Surrogate-model predictions

Calculations on La on Sc's site next to interstitial Cu in cubic Sc2O3 [Ia-3] with ML-HSE06 yield a binding energy (positive if they attract) (La_Sc(0) + Cu_i(+2) → La_Sc–Cu_i(+2)) of 0.11 eV.

Calculations on Re on Ga's site next to W on Ga's site in InGaZnO4 [P2/m] (an ordered alloy) with ML-predicted HSE06 yield a binding energy (positive if they attract) (between neutral defects) of 0.39 eV.

With ML-estimated r²SCAN, we obtain for W migration by the interstitial mechanism in In2O3 [Ia-3] (bixbyite, charge +2) a migration barrier of 2.13 eV.

With ML-r²SCAN, we obtain for S migration by the vacancy mechanism in SiC [P63mc] (4H, on Si's site, paired with a vacancy of Si, charge 0) a migration barrier of 5.17 eV.

Calculations on Sr diffusing interstitially in corundum Al₂O₃ [R3̄c, rhombohedral] (charge state +2) with ML-predicted r²SCAN yield a migration barrier of 3.05 eV.

Calculations on Nb on Ti's site next to interstitial Cu in rutile TiO2 [P42/mnm] with estimated HSE06 (remark: shallow levels aren't counted) yield a transition level above valence band (+2/+1) of 3.12 eV.

With ML-HSE06, we obtain for Ba on Hf's site next to interstitial Be in monoclinic HfO2 [P21/c] a binding energy (positive if they attract) (Ba_Hf(0) + Be_i(+2) → Ba_Hf–Be_i(+2)) of 0.41 eV.

With ML-predicted HSE06, we obtain for As diffusing interstitially in orthorhombic Si₂N₂O [Cmc2₁, orthorhombic] (charge state +3) a migration barrier of 0.97 eV.